Task: estimate the ML-r²SCAN result for CuTiTe in P-62m.
Answer: ΔHf -0.3 eV per atom

Task: estimate the ML-RPBE result for a Ca2Zn(BO3)2(20-1) slab in C2/m.
Answer: ΔE_C (RPBE) 4.8 eV

Q: What does ML-HSE give for Cs2Sn2ThS4 in Pbam?
A: The ΔHf is -1.3 eV per atom.

Task: estimate the ML-r²SCAN result for CaTaO3 in Pnma.
Answer: average linear thermal expansion coefficient at 300 K 8 ppm/°C

Task: estimate the ML-r²SCAN result for MgBe14Cd3S18 in R-3 (temperature: 300).
Answer: r2SCAN-BTE orientationally averaged lattice thermal conductivity at 300 K in the isotopically pure limit 9 W m⁻¹ K⁻¹

Task: estimate the ML-HSE result for Mn2CoNbO6 in Cmmm.
Answer: electronic contribution to the dielectric constant 5.3

Q: What does ML-r2SCAN+D3 give for amorphous As24Si13Te50Se13 (remark: a learned potential made the glass)?
A: The energy of formation is 0.0 eV per atom.

Task: estimate the ML-r2SCAN+rVV10 result for a-C-B (10 at.% B, balance C, 2.781 g/cm3) (remark: a learned potential made the glass).
Answer: formation energy E_f 0.6 eV per atom

Task: estimate the ML-r2SCAN with hybrid band edges result for a Hf0.9Be0.1O1.9/GaN stack (remark: a learned potential made the glass; this method failed a lab check).
Answer: conduction band step from GaN to Hf0.9Be0.1O1.9 1.9 eV

Q: What does ML-r2SCAN+U give for MgSc2HfO6 in R3 (300 K)?
A: The κL (isotopically pure) is 9 W m⁻¹ K⁻¹.

Task: estimate the ML-r2SCAN+rVV10 result for a BeGe2P2(100) slab in P-4.
Answer: VBM depth below vacuum 5.1 eV

Q: What does ML-r2SCAN+rVV10 give for Cmce BaSiN2(010) grown on Pnnm RuSb2(110) (remark: this method failed a lab check)?
A: The W_sep is 0.5 J/m^2.

Q: What does an ML model of a learned potential give for amorphous Se80Sr20 oxide?
A: The ρ_mass is 3.8 g/cm^3.

Task: estimate the ML-r²SCAN result for V2Mo3Cr2 in C2/m.
Answer: ΔHf 0.0 eV per atom

Q: What does ML-r²SCAN give for Mn2Co2LaPtAl2 in Amm2?
A: The plasma energy ħω_p is 2.6 eV.

Q: What does ML-r2SCAN+rVV10 give for Rb3Np2PuS6 in C2/m?
A: The electron effective mass is 7 m0.

Task: estimate the ML-r2SCAN+rVV10 result for Si10H24Br2GeP2 in C2/c.
Answer: hole effective mass 5 m0

Q: What does ML-r2SCANh give for GeCd12Zn3S16 in I-43m?
A: The predicted electronic band gap is 1.6 eV.

Q: What does ML-r2SCAN with HSE06 band edges give for CaPb3 in contact with Si(001) (remark: this method failed a lab check)?
A: The n-type Schottky barrier is 0.3 eV.

Task: estimate the ML-r2SCAN+rVV10 result for amorphous Cu70Sr30 oxide (remark: a learned potential made the glass).
Answer: formation energy E_f -1.7 eV per atom

Q: What does ML-HSE06 + spin-orbit coupling give for In0.6875Al0.3125As/Al0.0625Ga0.9375P0.875Sb0.125 on GaAs(001) (remark: this method failed a lab check)?
A: The conduction band step from In0.6875Al0.3125As to Al0.0625Ga0.9375P0.875Sb0.125 is 0.3 eV.

Task: estimate the ML-r2SCAN with HSE06 band edges result for CoSi2 on AlGaN2(000-1) (remark: this method failed a lab check).
Answer: n-type Schottky barrier 0.7 eV

Task: estimate the ML-r²SCAN result for Zn2TiGeN4 in I-4.
Answer: ΔHf -0.7 eV per atom

Q: What does ML-r2SCAN with HSE06 band edges give for MoAl5 in contact with Si(110) (remark: this method failed a lab check)?
A: The n-type Schottky barrier is 0.5 eV.